compound, theory, remark, threshold voltage shift ΔVth [V]
"a-SiO2/(Cs,Sr)Ox/a-HfO2 (Cs:Sr = 75:25 in the interlayer)", ML-r2SCAN, a learned potential made the glass; this method failed a lab check; the HfO2 is largely crystalline, -2.056
"a-SiO2/(Ho,Tl)Ox/a-HfO2 (Ho:Tl = 50:50 in the interlayer)", ML-r2SCAN, a learned potential made the glass; this method failed a lab check; the HfO2 is largely crystalline, -0.776